ML-r²SCAN+U+rVV10 gives the (100) surface of ZrV2O6 [I4/mmm, No. 139] an ionization potential of 5.59 eV.

ML-r²SCAN+rVV10 gives the (100) surface of Bi2Sc4Se9 [P2_1/m, No. 11] an ionization potential of 5.20 eV.

ML-r2SCAN gives the (0001) surface of Ca4C2HCl [R-3m, No. 166] an ionization potential of 4.06 eV.

ML-r²SCAN+rVV10 gives the (101) surface of Mg2Cd2S3Se [C2] an ionization potential of 6.45 eV.

ML-r2SCAN predicts that the (0001) surface of SrSb2Te4 [R-3m] has an ionization potential of 5.42 eV.

ML-r2SCAN predicts that the (001) surface of Rb17Fe5O16 [Cm] has an ionization potential of 1.59 eV.

ML-r²SCAN+U+rVV10 predicts that the (001) surface of WB2O6 [P2_12_12, No. 18] has an ionization potential of 8.52 eV.

ML-r2SCAN gives the (001) surface of monocalcium silicate [Cmcm, No. 63] an ionization potential of 5.45 eV.

ML-r2SCAN gives the (10-1) surface of C14H10N4 [P2_1/c, No. 14] an ionization potential of 5.53 eV.

ML-r2SCAN predicts that the (10-2) surface of FeYSnTiO6 [P2_1, No. 4] has an ionization potential of 4.58 eV.

ML-r2SCAN predicts that the (100) surface of C10H12O8 [P-1, No. 2] has an ionization potential of 6.24 eV.

ML-r²SCAN+rVV10 predicts that the (10-1) surface of Ge4Te3S [P2/c, No. 13] has an ionization potential of 4.58 eV.

ML-r2SCAN gives the (101) surface of Mg3Ga2P4 [I-42m, No. 121] an ionization potential of 4.79 eV.

ML-r2SCAN gives the (11-20) surface of BiAl72O72N23 [P3m1] an ionization potential of 4.69 eV.

ML-r²SCAN+rVV10 predicts that the (110) surface of calcium zirconium sulfide [Cmcm, No. 63] has an ionization potential of 6.27 eV.

ML-r2SCAN predicts that the (11-2) surface of sodium aluminium hydride [P2_1/c, No. 14] has an ionization potential of 6.56 eV.

ML-r²SCAN+rVV10 predicts that the (013) surface of HgCdTeSe [I2_12_12_1, No. 24] has an ionization potential of 5.52 eV.

ML-r²SCAN+U+rVV10 predicts that the (110) surface of In3VO6 [Ia-3, No. 206] has an ionization potential of 4.86 eV.

ML-r2SCAN gives the (110) surface of Ag2MgPdF6 [C2/m, No. 12] an ionization potential of 6.35 eV.

ML-r²SCAN+rVV10 gives the (111) surface of Na7AgPd4Te7Se [Cm, No. 8] an ionization potential of 4.24 eV.

ML-r2SCAN predicts that the (20-1) surface of MgAl2TeS6 [C2/c, No. 15] has an ionization potential of 6.10 eV.

ML-r²SCAN+rVV10 predicts that the (0001) surface of hydrogen iodide [P-3m1, No. 164] has an ionization potential of 6.57 eV.

ML-r2SCAN predicts that the (100) surface of samarium pyrosilicate [Fd-3m, No. 227] (remark: 4f levels left out) has an ionization potential of 5.23 eV.

ML-r²SCAN+rVV10 predicts that the (310) surface of CoAl2S4 [Fd-3m, No. 227] has an ionization potential of 5.95 eV.